# Learned estimates of DFT results for possibly hypothetical materials

A neutral Ni vacancy defect (VNi) in Mg₄AlGaCo₅Ni₅N₄ (P4/mbm) (Ni-rich conditions) was studied in ML-r2SCAN meta-GGA, where its defect formation energy equals 0.75 eV.
Within ML-r2SCAN+rVV10 with HSE06 band edges, monolayer WSSe (Se side down) on Mg(0001) (remark: this method failed a lab check) is found to have an electron barrier of 0.66 eV.
The (001) surface of NdBCTe (Cmce) was studied in ML-r2SCAN meta-GGA, where its surface energy equals 0.09 J/m2.
an Au₃Cu/Ge(111) Schottky junction was studied in ML-r2SCAN meta-GGA, where its interface energy equals 0.48 J/m².
Within ML-r2SCAN+rVV10, Cd2Te3 (P42/m) is found to have a predicted band gap of 1.24 eV.
Within ML-r2SCAN meta-GGA, Ti10Al2Fe3Ir (P-62m) is found to have a shear modulus of 57 GPa.
Within an ML model of a learned potential, amorphous As80Al20 oxynitride with 36% N is found to have a density of 3.92 g/cm³.
P6₃/mmc MoSe₂(0001) covered by I4/mmm SrO₂(001) was studied in ML-r2SCAN+rVV10 with HSE06 band edges, where its valence offset (film less substrate) equals -0.79 eV.
Within ML-r2SCAN meta-GGA, a (01-15) slab of ScGd₃O₂N₂ (R-3m) is found to have a surface energy of 1.24 J/m2.
Within ML-DD-RSH-CAM, Li on Pb's site in PbSe (Pnma) (remark: further charges may be stable) is found to have a transition level above valence band (0/-1) of 0.00 eV.
A (31-1) slab of Ra₂Mn₃O₈ (C2/m) (from the bulk band edges) was studied in ML-r2SCAN+U, where its ionization energy equals 5.16 eV.
Within ML-r2SCAN meta-GGA, Y2In on GaAs(001) is found to have an interface energy of -1.79 J/m².
the Pt₃Sn(111)/Mo₂N(100) interface was studied in ML-r2SCAN+rVV10 (remark: this method failed a lab check), where its work of separation equals 3.34 J/m².
A (10-11) slab of CaCd₂As₂ (P-3m1) was studied in ML-r2SCAN meta-GGA, where its ionization energy equals 4.09 eV.
Within ML-r2SCAN meta-GGA, non-crystalline cobalt-gallium-tantalum-boron (18 at.% Co, 10 at.% Ga, 6 at.% Ta and 66 at.% B) (remark: a learned potential made the glass) is found to have a formation energy of -0.01 eV/atom.
Li3ScBi2Se3S3 (I212121) was studied in ML-r2SCAN+rVV10, where its energy of formation equals -1.18 eV/atom.